A fitted model's guesses for real and hypothetical materials (not first-principles results)

## FeNb/a-Al$_2$O$_3$ stack
ML-r2SCAN meta-GGA results
remark: a learned potential made the glass
unrelaxed work of adhesion: 2.56 J/m²

## CaLaN2Ga2 in P-3m1
ML-r2SCAN meta-GGA results
shear modulus of elasticity: 56 GPa

## CaSrTeSe in Pmmn
ML-HSE06 with spin-orbit coupling where it matters, averaged at 300 K, over all directions results
HSE06 mean hole effective mass m$_h$*: 0.57 m₀

## tetragonal GaAsS4 in I41/amd, S-site vacancy
ML-r2SCAN with HSE06 band edges results
remark: further charges may be stable
trap level E$_t$ − E$_v$ (+/0): 0.50 eV

## VP$_4$O$_{12}$ in P$\bar{1}$
ML-r2SCAN+U results
K$_0$: 29.7 GPa

## interface of LaGa$_{0.75}$Sc$_{0.25}$O$_3$ with Ba$_{0.5}$Pb$_{0.5}$TiO$_3$ (substrate: NdGaO$_3$(001))
an ML model of a dielectric-dependent hybrid+SOC results
remark: this method failed a lab check
conduction band offset ΔE$_c$ (positive if lower in LaGa$_{0.75}$Sc$_{0.25}$O$_3$): -3.02 eV

## SnAgBr$_3$ in P2$_1$/m
ML-r2SCAN+rVV10 results
formation energy from the elements: -0.64 eV per atom

## HoCuS2 in Pnma, Mg on Cu's site
ML-HSE06 hybrid DFT results
remark: further charges may be stable; 4f levels left out
trap level E$_t$ − E$_v$ (+/0): 2.63 eV

## Zr$_2$GaKN$_4$ in Cmcm
ML-r2SCAN+rVV10 results
shear modulus of elasticity: 90 GPa

## trisodium orthoborate(10$\bar{2}$) in P2$_1$/c, from the bulk band edges
ML-HSE06 hybrid DFT results
E$_{vac}$ − E$_{VBM}$: 4.67 eV

## gold diantimonide(100) in Pa$\bar{3}$
ML-RPBE results
energy of oxygen adsorption with the revised Perdew–Burke–Ernzerhof (RPBE) functional: 1.23 eV

## Fe$_2$Ca$_{11}$S$_{10}$(001) in Cm
ML-r2SCAN meta-GGA results
E$_{surf}$: 0.58 J/m²